Neural-network predictions (not simulated directly):

Nb3In on c-BN(110) by ML-r2SCAN with HSE06 band edges (remark: this method failed a lab check) -> electron barrier height 3.00 eV
Sc3Hf2Sb3 (space group Pnma) by ML-r2SCAN+rVV10 -> direction-averaged coefficient of linear thermal expansion (CLTE) at 300 K 10.0 10⁻⁶/K
amorphous Si24.4Y5.9Ti4.5O61.9N3.3 by ML-r2SCAN (remark: a learned potential made the glass) -> energy of formation (E_form) -2.97 eV/atom
double-layer Ge(OF)2 by ML-r2SCAN+rVV10 (remark: this method failed a lab check) -> work of adhesion 0.328 J/m2
interface of Ge with AlGaAs (12.5% Al) on a (110) Ge substrate by ML-HSE06 + SOC (remark: this method failed a lab check) -> electron barrier from the first layer into the second layer 0.07 eV
Ba2SnTe2Se2 (space group P2_1/m), T = 300 K by ML-r2SCAN+rVV10 -> lattice thermal conductivity κ_l in the absence of isotopic disorder 0.60 W/m·K
interface between Ta (110) and WB (112) (α-MoB type) by ML-r2SCAN+rVV10 (remark: this method failed a lab check) -> interfacial work of separation 5.12 J/m2
Ca2ThSiP2N2 (space group P-1) by ML-r2SCAN+rVV10 -> electron effective mass 0.71 m₀
Ba3ZnIn (space group Pmc21) by ML-r2SCAN -> shear modulus G 7.9 GPa
4H-SiC covered by Hf0.8Sc0.2O1.63N0.18 by ML-r2SCAN with hybrid band edges (remark: a learned potential made the glass; this method failed a lab check) -> conduction band offset (CBO, the insulator relative to the semiconductor) 0.58 eV
Mg15ZnS16 (space group P-42m) by ML-r2SCAN+rVV10, averaged at 300 K -> average hole effective mass 1.79 m₀
Ba2Mg12Al5 (space group R-3m) by ML-r2SCAN -> formation enthalpy -0.09 eV/atom
CaMg6Ga (space group P2/m) by ML-r2SCAN, from the Fermi surface -> ⟨ħω_p⟩ 4.92 eV
Ti3Mn2VBi3 (space group Amm2), (100) facet by ML-r2SCAN+rVV10 -> WF 3.80 eV
amorphous Sn28Ga17Se55 by an ML model of a learned potential -> density ρ 5.02 g/cc
Sr2MgInTe2BrO9 (space group Pmm2) by ML-r2SCAN -> electron effective mass 0.73 m₀
GeSe (100) (Pnma)/BaAgSb (0001) (P6_3/mmc) heterostructure by ML-r2SCAN+rVV10 with HSE06 band edges -> hole barrier from the film into the substrate -1.57 eV
Gd2MoO6 (space group C2/c) by ML-HSE06 -> high-frequency relative permittivity 4.27
BeB2C2 (space group Pmmn), (231) facet, from the bulk band edges by ML-r2SCAN -> ionisation energy 5.10 eV
Fm-3m Co2FeAl(111) on Fm-3m NiSi2(111) by ML-r2SCAN+rVV10 (remark: this method failed a lab check) -> interfacial work of separation 4.30 J/m2
Nb3W5Mo4 (space group C2/m) by ML-r2SCAN -> shear modulus G 120 GPa
monolayer WSSe (S side down) on ZrSiS by ML-r2SCAN+rVV10 with HSE06 band edges (remark: this method failed a lab check) -> electron barrier height 0.88 eV
ML HfSe2 contacted by Cu (111) by ML-r2SCAN+rVV10 with HSE06 band edges (remark: this method failed a lab check) -> electron barrier height 0.17 eV
Ra8Sb5Se (space group I-4) by ML-r2SCAN+rVV10 -> estimated E_gap 0.00 eV